Rough figures, taken from calculations and perturbed at random

Crystal, Space group, System, Functional, Migration energy (Em) for three-dimensional transport [eV]
boron nitride, F-43m, "Ru hopping between interstitial positions, zinc-blende, q = +1, unpaired electrons: 1", approximate r2SCAN, 2.96